Estimates, from a fitted model

Columns: ML-estimated band gap [electron volts]; ML-estimated highest Γ-point phonon frequency [cm-1]; ML-estimated formation enthalpy per atom [eV/atom]; ML-estimated optical dielectric constant; ML-estimated Debye temperature Θ_D [K]
Li2.2Cr2.8TeO6 2.10 670 -2.1 5.1 483
K3NaSn2.92Sb0.08Se8 2.17 270 -0.9 5.2 153
KSeTiN 1.36 750 -1.4 6.3 289
HfGd2S5 1.54 370 -2.1 8.5 295
SrGe4V6O24 2.75 1000 -2.3 3.89 458
CaSP 1.71 450 -1.5 6.7 361
Al2Hg2Se5 (space group No. 61) 1.88 420 -0.68 7.2 181
Rb2Si2Ag4Bi4Se13 1.22 390 -0.48 9.2 158
CuI0.6Cl0.4 2.92 180 -0.48 4.48 168
Mn0.02Mo0.94Hf0.06Se2 1.40 350 -0.79 13.3 249
ScCsS2 3.18 350 -2.0 5.1 288
Cs2K0.02Na0.98FeCl6 2.29 300 -1.9 3.12 193
CuSiAsS 1.97 500 -0.35 8.9 337
Cs2IrI6 1.44 180 -0.9 4.72 96.4
Lu0.4Dy0.6VO4 3.63 900 -3.2 4.01 408
Rb0.95K0.05Yb3F10 5.24 540 -4.1 2.22 310